# Surrogate-model predictions for materials that may not exist (not first-principles results)

Compound	Space group	Case	Functional	Remark	E$_{form}$ at the VBM (q = +1) [eV]
Ca$_{2}$Se$_{3}$O$_{8}$	P$\bar{1}$, triclinic	point defect H$_\text{i}$, in the growth limit that most favours this defect	ML-r2SCAN with HSE06 band edges	further charges may be stable	-1.6
RbCdGeP2	P-1	Tb on Cd's site, in the growth that favours it most	ML-r2SCAN+rVV10 with HSE06 band edges	further charges may be stable	0.7